Estimates for ideal, clean interfaces

| crystal | method | remark | interfacial work of separation [J/m²] |
|---|---|---|---|
| film of As(0001) on BaCeO3(010) | ML-predicted r2SCAN+rVV10 | this method failed a lab check: work of separation | 0.6 |
| Pt3Sn(111)/PtSi(011) | ML-predicted r2SCAN+rVV10 | this method has passed no lab check, and failed one on pairs that react | 2.9 |
| film of Mo2B(101) on MgNb2O6(100) | ML-predicted r2SCAN+rVV10 | this method failed a lab check: work of separation | 1.5 |
| P63/mmc Sc2O2S(0001) on F-43m YNiSb(110) | ML-predicted r2SCAN+rVV10 | - | 1.1 |
| film of Ti9Se2(010) on TiGa3(001) | ML-predicted r2SCAN+rVV10 | - | 2.4 |
| Fm-3m Pt(100) on Fm-3m Li2S(110) | ML-predicted r2SCAN+rVV10 | this method failed a lab check: work of separation | 1.8 |
| film of AuSn(10-11) on TaNi3(010) | ML-predicted r2SCAN+rVV10 | - | 3.6 |
| film of TaGe2(10-10) on Fe(110) | ML-predicted r2SCAN+rVV10 | - | 3.5 |